Surrogate-model predictions

hexagonal LaGa2 (10-11) deposited on tetragonal Sn (110); surrogate r2SCAN+rVV10; work of separation 1.8 J/m2
cubic PdSb2 (111) deposited on hexagonal Mg (0001); surrogate r2SCAN+rVV10; work of separation 1.93 J/m2